Machine-learning estimates, not calculations

Formula, Functional, Remark, Work of separation [J/m²]
LaNi2 (100) (Fd-3m)/Ag (100) (Fm-3m) interface, ML-r2SCAN+rVV10, -, 2.14
Ga4GeO8 (20-1) (C2/m)/GaSb (111)A (F-43m) interface, ML-r2SCAN+rVV10, -, 0.91
Pd5B2 (201) (C2/c)/V8N (100) (P4_2/mnm) interface, ML-r2SCAN+rVV10, -, 4.76
Au(111) on LaAlO3(10−10) (rhombohedral perovskite structure), ML-r2SCAN+rVV10, this method failed a lab check: a work of adhesion's change between two substrates, 0.75
Fm-3m ThSe(100) on Fm-3m Yb(100), ML-r2SCAN+rVV10, -, 1.05
YAg (110) (Pm-3m)/Y2C (0001) (R-3m) interface, ML-r2SCAN+rVV10, -, 1.81
Nb2Se3 (10-1) (P2_1/m)/YSi2 (11-20) (P6/mmm) interface, ML-r2SCAN+rVV10, -, 0.62
PdHg (111) (P4/mmm)/LaPd3 (110) (Pm-3m) interface, ML-r2SCAN+rVV10, -, 2.59
MoO2 (100) (P4_2/mnm)/NbGe2 (10-10) (P6_222) interface, ML-r2SCAN+rVV10, -, 1.67
Ti2O (10-10) (P-3m1)/AgAlTe2 (101) (I-42d) interface, ML-r2SCAN+rVV10, this method failed a lab check: work of separation, 2.46
MnF2 (100) (P4_2/mnm)/ScAlN2 (010) (Pmc2_1) [wurtzite (10-10)] interface, ML-r2SCAN+rVV10, -, 2.28
ZrTe2 (0001) (P-3m1)/Ru (10-10) (P6_3/mmc) interface, ML-r2SCAN+rVV10, -, 1.75
interface between Ta (110) and NaCl (110) (rock salt type), ML-r2SCAN+rVV10, this method failed a lab check: a work of adhesion's change between two substrates, 0.66
P-6m2 NbN(10-12) on I-4 Ni3P(110), ML-r2SCAN+rVV10, -, 3.59
P6/mmm NbB2(10-11) on Pbcn AlTaO4(010), ML-r2SCAN+rVV10, this method failed a lab check: work of separation, 1.19
Fdd2 Au2O3(110) on F-43m GaP(110), ML-r2SCAN+rVV10, -, 3.15